compound; method; remark; valence band discontinuity ΔEv (positive if higher in Ba₀.₅Ca₀.₅Sn₀.₇₅Ti₀.₂₅O₃) [eV]
junction between Ba₀.₅Ca₀.₅Sn₀.₇₅Ti₀.₂₅O₃ and Ba₀.₅Sr₀.₅Hf₀.₅Ge₀.₅O₃, (001) orientation, at the in-plane lattice constant of GdScO₃; an ML model of a dielectric-dependent hybrid + SOC; this method failed a lab check; -0.12